Learned estimates of DFT results for possibly hypothetical materials (not calculations):

We ran ML-r2SCAN on amorphous Zn73W16Se11 oxide (remark: a learned potential made the glass) and found that its static dielectric constant is 13.0. When non-crystalline Si₀.₇₂Al₀.₁₈P₀.₁O₁.₉₆ is calculated with ML-r2SCAN (remark: a learned potential made the glass), the static dielectric constant is 4.15. When non-crystalline In₀.₇₃Hf₀.₂₇O₁.₆₃₅ is calculated with ML-r2SCAN (remark: a learned potential made the glass), the static dielectric constant is 17.4. We ran ML-r2SCAN on amorphous Ti60Fe26Bi14 oxide (remark: a learned potential made the glass) and found that its static dielectric constant is 27.7. When non-crystalline Al₀.₆₉Pb₀.₃₁O₁.₃₄₅ is calculated with ML-r2SCAN (remark: a learned potential made the glass), the static dielectric constant is 12.1. We ran ML-r2SCAN on non-crystalline Si₀.₄₅Hf₀.₄Zr₀.₁₅O₂ (remark: a learned potential made the glass) and found that its static dielectric constant is 10.4. We ran ML-r2SCAN on non-crystalline Ba₀.₆₃La₀.₃₇O₁.₁₈₅ (remark: a learned potential made the glass) and found that its static dielectric constant is 19.6. When non-crystalline Al₀.₆₂Hf₀.₃₈OxNy (N/(N+O) = 0.4) is calculated with ML-r2SCAN (remark: a learned potential made the glass), the static dielectric constant is 14.6.